Estimated by a model fitted to DFT

surrogate HSE06 run on 4H-SiC, substitutional B on the C site as a nearest neighbour of Mg on the Si sublattice (remark: shallow levels aren't counted) finished: transition level above valence band (-2/-3) = 2.98 eV
ML-estimated HSE06 run on cubic BAs, nearest-neighbor pair of a nitrogen atom at an interstitial site and silicon replacing a boron atom (remark: shallow levels aren't counted) finished: ε(+1/0) above the valence band maximum = 0.03 eV
ML-estimated HSE06 run on silicon, Se on Si's site next to interstitial Li (remark: shallow levels aren't counted) finished: ε(+2/+1) referenced to the valence band edge = 0.18 eV
surrogate HSE06 run on A-type La2O3, nearest-neighbour configuration of the Al-on-La substitution and the Si_La substitutional defect (remark: shallow levels aren't counted) finished: transition level above valence band (+1/-1) = 4.65 eV